Surrogate-model predictions

1. Na$_2$PtO$_2$ (001)/NaF (100) interface: surrogate r²SCAN+rVV10 work of separation 0.52 J/m²